Surrogate-model predictions

Hf on Zr's site next to interstitial C in monoclinic ZrO2 [P21/c] was studied in ML-estimated HSE06, where its binding energy (attraction positive) for Hf_Zr(0) + C_i(-2) → Hf_Zr–C_i(-2) equals 0.07 eV.
Within ML-estimated HSE06, the nearest-neighbour pair of substitutional C on the O site and the Nb_Cu substitutional defect in cuprite Cu2O is found to have an energy gain upon C_O(-1) + Nb_Cu(+1) → C_O–Nb_Cu(0) of 2.33 eV.
Within ML-estimated HSE06, Sc on the C site beside a Ge_C substitution in diamond is found to have a binding energy in the neutral charge state of -0.13 eV.
The Ag_Si-Pd_Si pair in diamond cubic Si [Fd-3m] was studied in ML-HSE06, where its equilibrium binding energy at the conduction band's bottom equals 1.44 eV.
A complex of Ba substituting for La and one Sr atom in place of a host La atom at nearest-neighbour separation in hexagonal La2O3 [P-3m1] was studied in ML-estimated HSE06, where its binding energy (positive if they attract) (Ba_La(+1) + Sr_La(-1) → Ba_La–Sr_La(0)) equals 0.56 eV.
Within ML-estimated HSE06, As on Ca's site next to S on F's site in fluorite CaF2 is found to have a binding energy (Fermi level at mid-gap) of 2.92 eV.
Interstitial H next to interstitial H in bixbyite In2O3 was studied in ML-estimated HSE06, where its binding energy of the pair in charge state +2 equals -0.28 eV.
Fluorine on the oxygen site paired with a Cl_i interstitial in α-Al2O3 was studied in ML-estimated HSE06, where its binding energy (positive if they attract) (Fermi level at the conduction band's bottom) equals 1.15 eV.
Sr on the Si site paired with Ta replacing a Si atom in hafnon, HfSiO4 was studied in ML-estimated HSE06, where its binding energy (positive if they attract) (Sr_Si(-1) + Ta_Si(+1) → Sr_Si–Ta_Si(0)) equals 0.61 eV.
Within ML-predicted HSE06, the Al_Ge-Cl_Ge pair in germanium is found to have a binding energy for Al_Ge(-1) + Cl_Ge(+1) → Al_Ge–Cl_Ge(0) of 1.25 eV.
Mg on Zn's site next to Mo on Zn's site in wurtzite ZnO was studied in estimated HSE06, where its E_B (neutral) equals 0.01 eV.
Within estimated HSE06, Ba on Cd's site next to interstitial H in zinc-blende CdTe is found to have a defect-pair binding energy for Ba_Cd(0) + H_i(-1) → Ba_Cd–H_i(-1) of 0.15 eV.
The Se_S substitutional defect paired with a single Al atom replacing Mo at nearest-neighbour distance in bulk 2H-MoS2 was studied in estimated HSE06, where its binding energy of the pair in charge state -3 equals -0.03 eV.
Within estimated HSE06, Ca at a site normally held by In immediately neighbouring substitutional W on the In site in crystalline InGaZnO4, with Ga and Zn ordered in rows is found to have a binding energy of the pair in charge state +1 of 0.83 eV.
F on O's site next to interstitial Fe in α-quartz SiO2 [P3221] was studied in surrogate HSE06, where its binding energy (positive if they attract) (between neutral defects) equals 1.59 eV.
Substitutional Cd on the Mg sublattice next to the O vacancy in periclase (MgO) was studied in surrogate HSE06, where its binding energy (positive if they attract) (Cd_Mg(0) + v_O(0) → Cd_Mg–v_O(0)) equals 1.17 eV.